Task: estimate the ML-r2SCAN+rVV10 result for Al3Sc(111) on WB(110) (α-MoB structure) (remark: this method failed a lab check).
Answer: separation work 3.0 J/m²